Estimated by a model fitted to DFT

- C (space group Fd-3m), Ag on C moving with a neighbouring V_C with charge +1, diamond-cubic: estimated HSE06 kinetic barrier to long-range diffusion 8.55 eV
- SiC (space group P63mc), 0 state of N substituting Si and migrating via a Si vacancy, 4H: estimated HSE06 rate-limiting migration barrier 7.12 eV
- crystalline InGaZnO4, with Ga and Zn ordered in rows, Co in interstitial configuration in charge state +1: ML-r2SCAN kinetic barrier to long-range diffusion 0.52 eV
- GaN, As_i^+1, wurtzite: ML-HSE06 kinetic barrier to long-range diffusion 0.98 eV